A fitted model's guesses for real and hypothetical materials

When amorphous Zn36Al30Li23In11 oxide is calculated with ML-r2SCAN+rVV10 (remark: a learned potential made the glass), the mass density is 4.28 g/cm³.
When amorphous Zr37W30Ti33 is calculated with ML-r2SCAN (remark: a learned potential made the glass), the mass density is 9.11 g/cm³.